Neural-network predictions for possibly hypothetical materials:

Task: estimate the ML-r2SCAN+rVV10 result for AgAuS2Sb4Se2 [No. 123].
Answer: density 7.0 g/cc

Q: What does ML-r2SCAN+U give for CoO8Se2Sn [No. 2]?
A: The elastic tensor component C12 is 43 GPa.

Task: estimate the ML-r2SCAN+U and HSE06 result for FeO5Zr2 [No. 63].
Answer: highest LO frequency of the IR-active modes 797 cm-1

Task: estimate the ML-r2SCAN meta-GGA result for Mg2N3Ta [No. 15].
Answer: energy of zero-point lattice vibrations 77 meV atom⁻¹